Properties predicted by machine learning for possibly hypothetical materials (not calculations).

Task: estimate the ML-r2SCAN result for tetragonal YSiRh4Ga2 (P4/mmm, no. 123).
Answer: longitudinal acoustic velocity 5.4 km/s

Task: estimate the ML-r2SCAN result for triclinic Sr8Pa3OsF44 (P1, no. 1).
Answer: energy of the lowest non-ferromagnetic order relative to the ferromagnetic state 1 meV per magnetic atom

Q: What does ML-r2SCAN+U give for SiFeRuO6 (P-1)?
A: The bulk modulus divided by modulus of rigidity is 1.9.

Q: What does ML-r2SCAN+rVV10 give for melt-quenched amorphous Sb24Ga25Zr51 (remark: a learned potential made the glass)?
A: The average coordination number Z is 10.

Q: What does ML-r2SCAN give for orthorhombic CaAuTaAl (Cmc21, no. 36)?
A: The ε_2 at 3 eV excluding the intraband (Drude) term is 12.

Q: What does ML-r2SCAN+U give for triclinic NiFe2(Sb2O7)2 (P-1, no. 2) (at 300 K)?
A: The lattice contribution to the thermal conductivity with 100 nm grains is 7 W m-1 K-1.

Task: estimate the ML-r2SCAN+rVV10 result for monoclinic KPHSe3 (C2/m, no. 12).
Answer: V/N 25 A^3/atom

Task: estimate the ML-r2SCAN+rVV10 result for monoclinic Ba3In2Sb4 (C2/c, no. 15).
Answer: maximum phonon frequency 178 cm⁻¹

Q: What does ML-r2SCAN give for monoclinic Y3Ag2Zn2 (C2/m, no. 12)?
A: The Debye temperature from the mean phonon frequency is 217 K.

Q: What does ML-r2SCAN give for cubic HfAgSIn (F-43m, no. 216)?
A: The absorption cross section per particle volume (C_abs/V) for a small sphere immersed in water, 700 to 1350 nm is 5.4 μm²/μm³.

Q: What does ML-r2SCAN with HSE06 band edges give for Fe incorporated on the Ga sublattice in tetragonal Ag2GaBSe4 (I-4, no. 82) (remark: further charges may be stable)?
A: The E_c − ε(0/-1) is 1.1 eV.

Task: estimate the ML-r2SCAN result for hexagonal Zr4AuInN2 (P-6m2, no. 187).
Answer: cohesive energy E_c 6.0 eV/atom